Values estimated by a neural network for materials that may not exist (not first-principles results):

AlEu3F8Sc [Cm, No. 8] was studied in ML-DFT-r2SCAN, where its spin polarisation at the Fermi level equals 91 %. Within ML-DFT-r2SCAN, BLa3O3S3 [P-1, No. 2] is found to have a K/G of 2.13. As2Co2Si3Sn2V3 [I-4m2, No. 119] was studied in ML-DFT-r2SCAN, where its elastic tensor component C11 equals 240 GPa. Ge3Ni5O17Pb3 [P21, No. 4] was studied in ML-r2SCAN+U, where its lowest energy among non-FM spin configurations, referenced to FM equals -12 meV per magnetic atom. Within ML-DFT-r2SCAN, Fe5Ga4Sn [P4/mmm, No. 123] is found to have an estimated E_g (with SOC) of 0.00 eV. HfMn2Ni9 [P4/mmm, No. 123] was studied in ML-DFT-r2SCAN, where its average volume per atom equals 11.7 Å³ per atom. Within ML-r2SCAN+rVV10 and r2SCAN, N2Rb2Tb6Te7 [Pc, No. 7] is found to have an e⁻ polaron eff. mass of 0.97 m0. AsPSe3 [R-3, No. 148] was studied in ML-r2SCAN+rVV10 and PBEsol+U, where its summed IR intensity ΣI_IR equals 1441 km/mol. Within ML-r2SCAN+U, Ca3O12Sr3V2 [Pnma, No. 62] is found to have an ω_LO,max at Γ of 928 cm^-1. a cubic ScN(100)/defect chalcopyrite ZnIn2Te4(100) stack was studied in ML-r2SCAN+rVV10, where its interface dipole potential step ΔV equals -0.89 eV. Within ML-r2SCAN+rVV10, Cr(110) on V-ended V3Si(001) (A15 structure) (remark: this method failed a lab check) is found to have a work of adhesion (capped at twice the metal surface energy) of 4.20 J m⁻². Within ML-DFT-r2SCAN, Ba12F33Rb3Zn [P321, No. 150] (at a temperature of 300 K) is found to have an anharmonic phonon linewidth as a percentage of phonon frequency (weighted by heat capacity) of 5.95.